Learned estimates of DFT results for possibly hypothetical materials (not simulated directly).

Crystal; Space group; System; Theory; Formation energy of a close antisite pair [eV]
Th3B4O12; I-43d; Th_O–O_Th double antisite, charge: 0; ML-r2SCAN; 9.7